ML-DFT (PBEsol) gives the (001) surface of TaWIr2 (P4/mmm) a work function of 4.64 eV. ML-DFT (r2SCAN) gives the (100) surface of Co2Sr3 (P4/mbm) a work function of 2.50 eV.